Estimated by a model fitted to DFT

Task: estimate the ML-estimated HSE06 result for Lu on Hf's site next to Sc on Hf's site in HfO2 (Pca21) (remark: shallow levels aren't counted).
Answer: transition level above valence band (0/-2) 1.13 eV